A machine-learned model estimated all of the following values to approximate the stated functional; they are not calculations or measurements. Some random noise has been added.

Within the surrogate r²SCAN approximation, the segregation energy per dopant atom for a single titanium interstitial located at the Ge(001)/TaPd3 boundary (remark: an idealized interface) takes the value -2.5 eV.
With exchange and correlation described by surrogate HSE, the trap binding energy (last interstitial only, all species neutral, positive if trapped) for Si containing an extra tantalum atom between lattice sites attached to the dopant-decorated vacancy BeV is 3.6 eV.
The surrogate HSE value of the binding energy of the complex (neutral defects, > 0 is attractive) for Tiᵢ–Cuᵢ in AlAs is about 0.6 eV.
With exchange and correlation described by surrogate HSE, the binding energy (positive if they attract) (between neutral defects) for the Cr–C complex (Cr$_\text{Ge}$–C$_\text{Si}$) in zinc-blende Si$_{0.5}$Ge$_{0.5}$ (F-43m, an ordered alloy) is 1.3 eV.
If you need the binding energy Eb (neutral pair from neutral constituents, > 0 is attractive) for a cadmium–cadmium defect pair (Cd_{Si}–Cd_{Ge}) in zinc-blende Si0.5Ge0.5 (chemically ordered alloy), surrogate HSE gives 1.1 eV.
In the surrogate HSE description of a pair made of a substitutional carbon impurity and vanadium in an interstitial position in diamond cubic Si (Fd$\bar{3}$m), the binding energy E$_b$ (neutral defects, energy released on pairing) is 0.61 eV.
The value we adopt for the surrogate r²SCAN+rVV10 interfacial work of separation (both surfaces relaxed, impurity retained by the one that binds it more strongly) of the Tl(0001)/W2C(101) interface after the addition of boron at 1/2 monolayer coverage (remark: this method has passed no lab check, and failed one on pairs that react) is 1.5 J m⁻².
[surrogate r²SCAN+rVV10] The interfacial work of separation for a film of CuAu(101) on V2C(110) with phosphorus at a dose of 1.0e15 cm^-2 at the interface (remark: this method has passed no lab check, and failed one on pairs that react) is 1.4 J m⁻².
If surrogate r²SCAN is used for gallium on the Si sublattice sitting between the Re film and the Si(110) surface (remark: an idealized interface), the resulting interfacial segregation energy (energy at the preferred interface site, taking the semiconductor interior as zero) is about -1.0 eV.
Using surrogate HSE, we find that the pairing energy for neutral pair from neutral constituents (positive means attraction) for Ag_i–Ta_i in GaSb is about 0.6 eV.
When the complex formed when a single zinc interstitial joins a complex of one vacancy and two As on adjoining lattice sites in α-Ge is treated with surrogate HSE, the capture energy (drop in energy on adding one neutral interstitial to the neutral cluster) is 4.5 eV.
